Surrogate-model predictions for real and hypothetical materials (not simulated directly):

| Compound | Symmetry | Case | Functional | Remark | Result |
|---|---|---|---|---|---|
| (131) ZrTaSe4 surface | C2/m, monoclinic | - | ML-r2SCAN+rVV10 | - | E_surf 0.4 J m⁻² |
| Ta0.61K0.26P0.13O1.98 glass | - | - | ML-r2SCAN+rVV10 | a learned potential made the glass | tensile modulus 57 GPa |
| P21/c La2SiO5(010) on Cmc21 Ge2ON2(010) | - | - | ML-r2SCAN+rVV10 | this method failed a lab check | work of separation 1.6 J m⁻² |
| TiSiTe6 | C2/m, monoclinic | neutral point defect V_Ti, Ti-rich | ML-r2SCAN+rVV10 | - | E_form 4.3 eV |
| Pm-3m SrTiO3(100) on P-421m BaTe3(001) | - | - | ML-r2SCAN+rVV10 with HSE06 band edges | - | valence band lineup (SrTiO3 measured from BaTe3) -0.3 eV |
| AgMgSc2V3O12 | C2/c | (110) surface | ML-GGA-PBEsol | - | IP 6.6 eV |
| Co2WGa | Fm-3m, cubic | - | ML-r2SCAN+rVV10 | - | incompressibility 245 GPa |
| largely disordered Tc3Sr deposited on a-ZrO2, with 4.5 O/nm² at the interface | - | - | ML-r²SCAN | a learned potential made the glass | rigid work of separation 3.4 J m⁻² |